monolayer SnO on RhTe2
functional: ML-r²SCAN+rVV10
unrelaxed work of separation: 0.3 J/m²

ZrRh3 (100) on a titanium diselenide (0001) substrate
functional: ML-r²SCAN+rVV10
remark: this method failed a lab check
work of separation: 2.1 J/m²

tin(IV) chloride (space group Pnma, no. 62)
functional: ML-r²SCAN+U+rVV10
electron effective mass: 0.7 electron masses

amorphous SiO2-ZrO2 (47 mol% ZrO2, balance SiO2)
functional: ML-r²SCAN+rVV10
remark: a learned potential made the glass
density: 3.7 g/cm³

Ba4PdO6 (barium palladium oxide) (space group R-3c, no. 167)
functional: ML-HSE06
electronic permittivity: 4.5

Im-3m Mo(100) on P21/c La2SiO5(010)
functional: ML-r²SCAN+rVV10 with HSE06 band edges
remark: this method failed a lab check
electron barrier: 1.9 eV

Zr2Co2Al (space group P4/mbm)
functional: ML-r2SCAN
bulk modulus: 129 GPa

Ba7Al3N2 (barium aluminum nitride) (space group P2/m, no. 10), neutral N-site vacancy, N-rich
functional: ML-r2SCAN
formation energy: 1.6 eV

TiV2O4 (titanium vanadium oxide) (space group Cmmm, no. 65)
functional: ML-r2SCAN
shear modulus: 82 GPa

Al-Zn-Ga-Cu compound Al5Zn4GaCu4 (space group Pccm, no. 49)
functional: ML-r2SCAN
plasma frequency: 6.5 eV

1L molybdenum disulfide in contact with rhodium (100)
functional: ML-r²SCAN+rVV10
unrelaxed work of separation: 1.9 J/m²

Ca3GeTe4 (space group R-3m), (10-17) surface
functional: ML-r2SCAN
surface energy: 0.3 J/m²